Task: estimate the ML-r²SCAN result for MoBa2O5 (No. 108).
Answer: high-frequency dielectric constant 3.58

Q: What does ML-PBEsol+U give for Ba2Zn3O4Br2 (I4/mmm)?
A: The high-frequency dielectric constant is 4.31.

Q: What does ML-r2SCAN+U and HSE06 give for KFeMo2O8 (No. 12)?
A: The high-frequency dielectric constant is 3.30.

Task: estimate the ML-HSE result for NaNiV3O9 (Ama2).
Answer: high-frequency dielectric constant 3.65

Task: estimate the ML-HSE result for MoTaCa2O6 (No. 12).
Answer: high-frequency dielectric constant 4.89

Q: What does ML-r²SCAN give for ordered W0.75Mo0.25S2 (No. 187)?
A: The high-frequency dielectric constant is 10.9.

Task: estimate the ML-HSE result for InSeI (No. 88).
Answer: high-frequency dielectric constant 4.82

Q: What does ML-r²SCAN give for Zr2Ca3O7 (No. 62)?
A: The high-frequency dielectric constant is 4.02.

Task: estimate the ML-HSE result for Mg3TeO6 (No. 146).
Answer: high-frequency dielectric constant 3.15

Task: estimate the ML-r²SCAN result for Ga4ZnMgSi2P8 (No. 31).
Answer: high-frequency dielectric constant 8.9

Task: estimate the ML-HSE result for BaEu2HfO5 (P-4b2).
Answer: high-frequency dielectric constant 4.34

Task: estimate the ML-r²SCAN result for NaLa3S5 (P-1).
Answer: ε_elec from r2SCAN 5.67

Task: estimate the ML-HSE result for FeLi2P2O7 (No. 4).
Answer: high-frequency dielectric constant 2.54

Task: estimate the ML-r2SCAN+U and HSE06 result for CoSr2F6 (No. 14).
Answer: high-frequency dielectric constant 2.16

Q: What does ML-r²SCAN give for Sn2Mg2BaO7 (No. 139)?
A: The high-frequency dielectric constant is 3.80.

Q: What does ML-r²SCAN give for Al2SeF4 (No. 38)?
A: The ε_elec from r2SCAN is 2.90.

Task: estimate the ML-r²SCAN result for SrLi2Se2 (No. 164).
Answer: ε_elec from r2SCAN 4.35

Q: What does ML-HSE give for TiBi2O5 (No. 62)?
A: The high-frequency dielectric constant is 5.09.

Q: What does ML-r²SCAN give for As2BeSiTe2S2 (Fmm2)?
A: The high-frequency dielectric constant is 9.1.

Task: estimate the ML-HSE06, on the structure from r2SCAN+U result for ZrTe2O6 (No. 92).
Answer: high-frequency dielectric constant 3.86

Q: What does ML-PBE0 give for KS2AtO8 (No. 12)?
A: The high-frequency dielectric constant is 2.61.

Task: estimate the ML-r²SCAN result for Bi3GdO6 (No. 8).
Answer: high-frequency dielectric constant 5.58

Q: What does ML-HSE give for Hg3Cu6CdGe2S12 (No. 4)?
A: The high-frequency dielectric constant is 7.50.

Task: estimate the ML-r²SCAN result for HfSi2O6 (No. 136).
Answer: ε_elec from r2SCAN 3.88

Q: What does ML-HSE give for AuZnF3 (No. 31)?
A: The high-frequency dielectric constant is 3.19.

Q: What does ML-r²SCAN give for CdBa2O3 (No. 71)?
A: The ε_elec from r2SCAN is 4.52.

Q: What does ML-r²SCAN give for LiAlZrO4 (C2/c)?
A: The high-frequency dielectric constant is 3.52.

Q: What does ML-r²SCAN give for NiNbO4 (P-1)?
A: The ε_elec from r2SCAN is 7.85.

Q: What does ML-r²SCAN give for SnMgLi2Se4 (No. 44)?
A: The ε_elec from r2SCAN is 5.30.

Q: What does ML-r²SCAN give for Mg2BN2F (No. 62)?
A: The high-frequency dielectric constant is 3.07.

Q: What does ML-r²SCAN give for RbLiMgTe2 (R-3)?
A: The ε_elec from r2SCAN is 4.34.

Task: estimate the ML-r²SCAN result for InAg2BTe4 (No. 21).
Answer: high-frequency dielectric constant 10.2